Predictions of a model fitted to DFT:

- BaSrAs4Pd4O16 (R-3, no. 148): ML-r²SCAN+U (remark: without LO-TO splitting) ω_max(Γ) 878 cm⁻¹
- Zr6RaSi3O19 (P-62m, no. 189): ML-r²SCAN+U estimated band gap 4.38 eV
- GaP(110) covered by HfGa2: ML-r2SCAN interface energy E_int 0.91 J/m^2
- InLiSi2P4 (I-4, no. 82): ML-HSE06 E_f -0.37 eV/atom
- In0.0625Ga0.9375As/Al0.375Ga0.625As on AlAs(001): ML-HSE06 + SOC (remark: this method failed a lab check) conduction band lineup (second layer measured from the first layer) 0.39 eV
- Ti (P63/mmc, no. 194), dilute Bi solute: ML-r2SCAN enthalpy of dissolution of the solute from its elemental form -0.36 eV
- OsAs2Se (Pnnm, no. 58): ML-r2SCAN hole effective mass m_h* 0.49 m0
- OsKOCl4 (C2/m, no. 12): ML-r²SCAN+rVV10 hole effective mass m_h* 1.21 m0
- (11-3) CrAlY2O6 surface (P21/c, no. 14), from the bulk band edges: ML-HSE06 IP 6.78 eV
- BiGaO3/Ba0.5Pb0.5Sn0.25Ti0.75O3 interface (substrate: NdScO3(001)): an ML model of a dielectric-dependent hybrid + SOC (remark: this method failed a lab check) valence band lineup (first layer measured from the second layer) 0.34 eV
- tetragonal tungsten bronze Ta4ZrBa3O15: ML-r2SCAN estimated band gap 2.82 eV
- IrNiSr3O6 (C2/c, no. 15): ML-HSE06 optical permittivity ε_opt 4.46
- Cu2Pd5Nb (I4/mmm, no. 139): ML-r2SCAN bulk modulus B 190 GPa
- MgSrF4 (I41/a, no. 88), strontium antisite on the magnesium site (SrMg): ML-r²SCAN with HSE06 band edges (remark: further charges may be stable) E(0/+) - E_VBM 2.27 eV
- BaCo2Si2 (I4/mmm): ML-PBEsol E_f -0.56 eV/atom
- a-LaAlLiON (32.1 at.% La, 8.3 at.% Al, 1.2 at.% Li, 52.5 at.% O and 5.8 at.% N): ML-r²SCAN with HSE06's shift (remark: a learned potential made the glass; this method failed a lab check) estimated Tauc gap energy E_T 3.69 eV
- Sn2CaCs3Br9 (P-3c1, no. 165), boron interstitial (B_i): an ML model of the study of a defect (r²SCAN+rVV10, against HSE06's band edges) (remark: further charges may be stable) ΔE_f of the defect at midgap under optimal growth conditions for its formation 3.47 eV
- Ti-terminated Ti5Si3(10−11) with an Al3Sc(111) overlayer: ML-r²SCAN+rVV10 (remark: this method failed a lab check) ideal work of separation 2.82 J/m^2
- La2SiO5(100) with an Ag(001) overlayer: ML-r²SCAN+rVV10 with HSE06 band edges Φ_Bn 2.88 eV
- RbSrBiO4 (I4mm): ML-r2SCAN estimated band gap 1.51 eV
- Rh(111) on ZnAl2O4(001) (spinel structure): ML-r²SCAN+rVV10 with HSE06 band edges Φ_Bn 2.96 eV
- Y4O4Se3 (Amm2, no. 38), neutral oxygen vacancy defect (VO), O-rich limit: ML-r2SCAN energy of formation 6.26 eV
- Re(0001) contact to monolayer α-In2Se3 (octahedral In down): ML-r²SCAN+rVV10 W_ad (unrelaxed) 2.92 J/m^2
- Cu(111) on ZrO2(001) (baddeleyite structure): ML-r²SCAN+rVV10 (remark: this method failed a lab check) ideal work of separation 1.07 J/m^2
- Ag8Ga5Al2Ca3 (P6/mmm, no. 191): ML-r2SCAN bulk modulus B 74 GPa
- Bi6PGe3S2 (C2/m, no. 12): ML-r2SCAN plasma energy ħω_p 4.18 eV
- VNi3PbO6 (P31m): ML-r²SCAN+U G 41.2 GPa
- a-Y-Sb-S (28 at.% Sb and 16 at.% S, balance Y): ML-r²SCAN+rVV10 (remark: a learned potential made the glass) elastic modulus (E) 63 GPa
- V2C(111) with an Os(0001) overlayer: ML-r²SCAN+rVV10 (remark: this method failed a lab check) ideal work of separation 4.48 J/m^2
- amorphous silicon aluminum magnesium lanthanum oxide (Al/(Si+Al+Mg+La) = 0.33, Mg/(Si+Al+Mg+La) = 0.24, La/(Si+Al+Mg+La) = 0.06): an ML model of a learned potential density ρ 2.91 g/cm3
- a-S-Te-La-In (24 at.% Te, 15 at.% La and 2 at.% In, balance S): ML-r²SCAN with HSE06's shift (remark: a learned potential made the glass; this method failed a lab check) estimated Tauc gap energy E_T 1.27 eV
- IrNiCu (P21/m, no. 11): ML-r2SCAN E_f 0.04 eV/atom